Throughout this document, values are a machine-learned model's estimates of what the named functional would produce, not calculations or measurements. Some random noise has been added.

The value we adopt for the ML-HSE06 hybrid DFT binding energy (positive if they attract) (between neutral defects) of the iron–titanium complex (Fe_Ge–Ti_i) in Ge is 2.3 eV.
Estimated binding energy E_b (positive = bound) for neutral pair from neutral constituents for the N–Na complex (N_Si–Na_Si) in diamond cubic elemental silicon (Fd-3m) (ML-HSE06 hybrid DFT): about 2.9 eV.
The ML-HSE06 hybrid DFT number for the binding energy (positive if they attract) (between neutral defects) of a substitutional nitrogen atom next to a substitutional silicon atom in diamond-cubic germanium (Fd3̄m, no. 227) is 0.0 eV.
Estimated complex binding energy (energy released on pairing) for neutral pair from neutral constituents for a pair made of Zr in an interstitial position and Ag in an interstitial position (Zr_{i}–Ag_{i}) in germanium (ML-HSE06 hybrid DFT): 1.11 eV.
At the ML-HSE06 hybrid DFT level, the interstitial-to-cluster binding energy for the complex formed when an interstitial zirconium atom joins a vacancy decorated with four As on adjacent substitutional sites in α-Ge (remark: all defects neutral) is 1.6 eV.
The pairing energy (neutral pair from neutral constituents, energy released on pairing) that ML-HSE06 hybrid DFT assigns to Co(Si)–Cd(Si) in silicon-I is 0.65 eV.
The ML-HSE06 hybrid DFT functional places the binding energy (positive if they attract) (between neutral defects) for F on Ge's site next to Zn on Ge's site in zinc-blende SiGe (F-43m, an ordered alloy) at 1.1 eV.
Question: For the Zr_Si-Ba_Si associate in diamond cubic silicon, what is the binding energy Eb (energy released on pairing) for neutral defects in ML-HSE06 hybrid DFT? Answer: 2.4 eV.
The ML-HSE06 hybrid DFT functional places the binding energy of the complex for neutral defects (positive = bound) for interstitial O complexed with interstitial Au in α-Ge at about 0.77 eV.
[ML-HSE06 hybrid DFT] The binding energy (positive if they attract) (between neutral defects) for substitutional copper next to a palladium interstitial defect in diamond-cubic germanium is about 1.4 eV.
The ML-HSE06 hybrid DFT data give the interstitial trapping energy for the Fe_i defect trapped by a vacancy with four Sn on neighbouring lattice sites in diamond-cubic germanium (remark: all defects neutral) as about 1.9 eV.
